Q: What does ML-r2SCAN+U+rVV10 give for Pb7VO16 (space group P-3m1)?
A: The lead of parallel spins over the best other order is 0 meV per magnetic atom.

Task: estimate the ML-r2SCAN+rVV10 result for orthorhombic Ni2Fe2MgHo (space group Imm2, no. 44) (remark: 4f moments left out).
Answer: lead of parallel spins over the best other order 19 meV per magnetic atom

Q: What does ML-r2SCAN meta-GGA give for Lu2HfBi2IrO10 (space group Pmm2)?
A: The lead of parallel spins over the best other order is -5 meV per magnetic atom.

Task: estimate the ML-r2SCAN+rVV10 result for rhombohedral CrPt3CuSe5 (space group R3m, no. 160).
Answer: lead of parallel spins over the best other order -7 meV per magnetic atom